Values estimated by a neural network for known or invented materials (not first-principles results).

MgNiRh2 (space group P4/mmm) / ML-r2SCAN meta-GGA / E_form -0.18 eV atom⁻¹
R-3 Te4O9(0001) covered by F-43m GaAs(100) / ML-r²SCAN+rVV10 with HSE06 band edges / barrier height for holes going from the film to the substrate 3.08 eV